These calculated values have been blurred a little, so none is exact

Formula, Symmetry, System, Functional, Remark, Result
C, Fd-3m, Si on C's site next to a vacancy of C, approximate HSE06 hybrid DFT, -, binding energy (positive if they attract) (between neutral defects) 4.76 eV
baddeleyite (ZrO2), -, La substitutional on Zr next to a Mg substitutional on Zr (La_{Zr}–Mg_{Zr}), approximate HSE06 hybrid DFT, the host may rearrange around La_Zr–Mg_Zr(+1); a lower state of La_Zr–Mg_Zr(+1) may be missing; the host may rearrange around La_Zr–Mg_Zr(0), transition level above valence band (+1/0) 0.82 eV
bulk 2H-WSe2, -, "Be diffusing interstitially, +2 charge state", approximate r2SCAN meta-GGA, -, migration barrier (within the (0 0 1) plane) 0.46 eV
monoclinic HfO2, "P21/c, no. 14", oxygen divacancy (V_{O}–V_{O}), approximate HSE06 hybrid DFT, -, binding energy (positive if they attract) (v_O(0) + v_O(0) → v_O–v_O(0)) 0.22 eV